Estimated by a model fitted to DFT

{"compound": "tetragonal SrGa4 (103) deposited on cubic YZn (111)", "method": "estimated r²SCAN+rVV10", "work of separation [J/m²]": 2}
{"compound": "cubic YN (100) deposited on chalcopyrite AgGaTe2 (110)", "method": "estimated r²SCAN+rVV10", "work of separation [J/m²]": 0.6}
{"compound": "body-centered cubic Ta (110) deposited on rhombohedral KErTe2 (10-14)", "method": "estimated r²SCAN+rVV10", "remark": "this method failed a lab check: work of separation", "work of separation [J/m²]": 1.5}
{"compound": "I4/mmm Sr4As2O(001) on R-3 BaSnF6(11-20)", "method": "estimated r²SCAN+rVV10", "work of separation [J/m²]": 0.5}
{"compound": "cubic LaRu2 (100) deposited on hexagonal MoC (10-11)", "method": "estimated r²SCAN+rVV10", "work of separation [J/m²]": 3.7}
{"compound": "rhombohedral Ti5Al2C3 (0001) deposited on CsCl-type YAg (111)", "method": "estimated r²SCAN+rVV10", "work of separation [J/m²]": 3}
{"compound": "Pmmn CuTe(001) on Pnma NiGe(001)", "method": "estimated r²SCAN+rVV10", "work of separation [J/m²]": 0.7}
{"compound": "cubic Ca (111) deposited on hexagonal Sc5Si3 (0001)", "method": "estimated r²SCAN+rVV10", "work of separation [J/m²]": 1.7}
{"compound": "tetragonal ZrAl3 (001) deposited on cubic Co2MnSi (111)", "method": "estimated r²SCAN+rVV10", "work of separation [J/m²]": 4}
{"compound": "hexagonal Tb (10-10) deposited on cubic KCl (100)", "method": "estimated r²SCAN+rVV10", "remark": "this method failed a lab check: work of separation", "work of separation [J/m²]": 0.2}
{"compound": "R-3m PdCoO2(0001) on Cmcm Pd3S(001)", "method": "estimated r²SCAN+rVV10", "work of separation [J/m²]": 3.5}
{"compound": "orthorhombic BaZnOS (010) deposited on cubic AlP (100)", "method": "estimated r²SCAN+rVV10", "work of separation [J/m²]": 0.7}
{"compound": "K2NiF4-type Ba2ZrS4 (001) deposited on cubic OsSi (100)", "method": "estimated r²SCAN+rVV10", "work of separation [J/m²]": 1.9}
{"compound": "P-3m1 HfSe2(0001) on I4/mmm K2HgO2(001)", "method": "estimated r²SCAN+rVV10", "work of separation [J/m²]": 0.3}
{"compound": "cubic GaAs (100) deposited on cubic Rb2O (111)", "method": "estimated r²SCAN+rVV10", "work of separation [J/m²]": 0.5}
{"compound": "cubic KBr (100) deposited on monoclinic Sc2Si2O7 (010)", "method": "estimated r²SCAN+rVV10", "work of separation [J/m²]": 0.7}
{"compound": "R-3m KLaO2(0001) on P63/mmc LaSeF(10-12)", "method": "estimated r²SCAN+rVV10", "work of separation [J/m²]": 0.4}
{"compound": "I4/mcm W5Si3(101) on P6/mmm SrAg5(10-10)", "method": "estimated r²SCAN+rVV10", "work of separation [J/m²]": 2.3}
{"compound": "B1 NdS (100) deposited on rhombohedral RbHoSe2 (11-20)", "method": "estimated r²SCAN+rVV10", "remark": "this method failed a lab check: work of separation", "work of separation [J/m²]": 0.8}
{"compound": "oP10-CrB4 (100) deposited on cubic BaO (100)", "method": "estimated r²SCAN+rVV10", "remark": "this method failed a lab check: work of separation", "work of separation [J/m²]": 2.1}
{"compound": "Im-3m Li(111) on R-3m Ti5Al2C3(0001)", "method": "estimated r²SCAN+rVV10", "work of separation [J/m²]": 1.9}
{"compound": "I4/mmm MoSi2(001) on Pm-3m TiTc(111)", "method": "estimated r²SCAN+rVV10", "work of separation [J/m²]": 5.3}
{"compound": "tetragonal Mo2N (101) deposited on fcc Cu (110)", "method": "estimated r²SCAN+rVV10", "work of separation [J/m²]": 4.4}
{"compound": "cubic Nb3Sn (110) deposited on rhombohedral SrSn2As2 (0001)", "method": "estimated r²SCAN+rVV10", "work of separation [J/m²]": 2.4}